Estimated by a model fitted to DFT

Calculations on the +2 state of interstitially diffusing Pd in YOF (space group R-3m) (rhombohedral) with ML-estimated HSE06 yield a migration enthalpy of 2.01 eV.